Estimated by a model fitted to DFT

compound; symmetry; system; theory; remark; result
o-HfO2; Pca21; complex formed by substitutional Be on the Hf site and a Hf vacancy defect; estimated HSE; shallow levels aren't counted; transition level above valence band (-2/-4) 2.16 eV
4H-CSi; -; complex formed by substitutional In on the C site and substitutional Sc on the Si site; surrogate HSE; -; binding energy (positive if they attract) (In_C(+1) + Sc_Si(0) → In_C–Sc_Si(+1)) 1.66 eV
alpha-Al2O3; R-3c; complex formed by substitutional Sn on the Al site and an O vacancy defect; ML-estimated HSE; shallow levels aren't counted; transition level above valence band (-1/-2) 7.33 eV
wurtzite GaN; -; complex formed by substitutional Mg on the Ga site and a Ga vacancy defect; estimated HSE; shallow levels aren't counted; transition level above valence band (+1/0) 0.59 eV